Surrogate-model predictions

Formula, Symmetry, System, Theory, Remark, -1/-2 level relative to the VBM [eV]
rhombohedral LaAlO3, R-3c, substitutional Ba on the La sublattice next to a vacancy on the Al site, surrogate HSE06, shallow levels aren't counted, 1.26